Estimates for ideal, clean interfaces

crystal  functional  remark  interfacial work of separation [J/m^2]
Sc(0001) on KMgF3(110) (cubic perovskite structure)  estimated r2SCAN+rVV10  this method failed a lab check: a work of adhesion's change between two substrates  1.1
Ca3SnO(110) [Pm-3m] deposited on Si2CN4(100) [Aea2]  estimated r2SCAN+rVV10  -  1.5
Sr2NI(0001) [R-3m] deposited on Gd3GaO6(110) [Cmc21]  estimated r2SCAN+rVV10  -  0.3
YTaO4(001) [P2/c] deposited on WO3(001) [P4/nmm]  estimated r2SCAN+rVV10  -  0.7